## largely disordered Zr3Ca/amorphous HfO2
ML-r²SCAN results
remark: a learned potential made the glass; this method failed a lab check
effective work function: 3.38 eV

## crystalline Al on amorphous SiO2
ML-r²SCAN results
remark: a learned potential made the glass; this method failed a lab check
effective work function: 3.87 eV

## crystalline Ti3Ag/amorphous HfO2
ML-r²SCAN results
remark: a learned potential made the glass; this method failed a lab check
effective work function: 3.65 eV

## NbIr/amorphous HfO2
ML-r²SCAN results
remark: a learned potential made the glass; this method failed a lab check
effective work function: 3.98 eV

## Pd/amorphous Al2O3, interfacial oxygen 4.5 nm⁻²
ML-r²SCAN results
remark: a learned potential made the glass; this method failed a lab check
effective work function: 6.14 eV

## crystalline ScAuN2 on amorphous HfO2
ML-r²SCAN results
remark: a learned potential made the glass; this method failed a lab check
effective work function: 4.19 eV

## crystalline W3AlN4/amorphous HfO2, interfacial oxygen 4.5 nm⁻²
ML-r²SCAN results
remark: a learned potential made the glass; this method failed a lab check
effective work function: 4.45 eV

## V3Sc on amorphous ZrO2
ML-r²SCAN results
remark: a learned potential made the glass; this method failed a lab check
effective work function: 3.66 eV

## Y3Pt/amorphous SiO2
ML-r²SCAN results
remark: a learned potential made the glass; this method failed a lab check
effective work function: 3.18 eV

## crystalline Mo/amorphous HfSiO4, interfacial oxygen 7 nm⁻²
ML-r²SCAN results
remark: a learned potential made the glass; this method failed a lab check
effective work function: 4.77 eV

## crystalline Nb3TaN4/amorphous HfO2
ML-r²SCAN results
remark: a learned potential made the glass; this method failed a lab check
effective work function: 3.96 eV

## largely disordered HfSr/amorphous ZrO2, interfacial oxygen 2 nm⁻²
ML-r²SCAN results
remark: a learned potential made the glass; this method failed a lab check
effective work function: 3.47 eV

## Sb3Zr/amorphous SiO2
ML-r²SCAN results
remark: a learned potential made the glass; this method failed a lab check
effective work function: 4.35 eV

## CdPb/amorphous Al2O3
ML-r²SCAN results
remark: a learned potential made the glass; this method failed a lab check
effective work function: 3.94 eV

## crystalline NbTaC2 on amorphous HfSiO4
ML-r²SCAN results
remark: a learned potential made the glass; this method failed a lab check
effective work function: 4.32 eV

## Ti3Ta/amorphous HfO2, interfacial oxygen 4.5 nm⁻²
ML-r²SCAN results
remark: a learned potential made the glass; this method failed a lab check
effective work function: 3.68 eV

## crystalline Ti3MoN4/amorphous Al2O3
ML-r²SCAN results
remark: a learned potential made the glass; this method failed a lab check
effective work function: 3.47 eV

## Pb3Pt/amorphous SiO2
ML-r²SCAN results
remark: a learned potential made the glass; this method failed a lab check
effective work function: 3.84 eV

## crystalline Ti3Lu on amorphous ZrO2 with 2 O/nm² between them
ML-r²SCAN results
remark: a learned potential made the glass; this method failed a lab check
effective work function: 3.45 eV

## largely disordered Y3Rh/amorphous HfO2, interfacial oxygen 4.5 nm⁻²
ML-r²SCAN results
remark: a learned potential made the glass; this method failed a lab check
effective work function: 3.36 eV

## Co3Ni/amorphous ZrO2
ML-r²SCAN results
remark: a learned potential made the glass; this method failed a lab check
effective work function: 4.37 eV

## Co3Ir/amorphous Al2O3, interfacial oxygen 2 nm⁻²
ML-r²SCAN results
remark: a learned potential made the glass; this method failed a lab check
effective work function: 4.97 eV

## largely disordered Zr3Zn on amorphous HfSiO4 with 7 O/nm² between them
ML-r²SCAN results
remark: a learned potential made the glass; this method failed a lab check
effective work function: 3.92 eV

## Al3Au/amorphous HfSiO4
ML-r²SCAN results
remark: a learned potential made the glass; this method failed a lab check
effective work function: 3.91 eV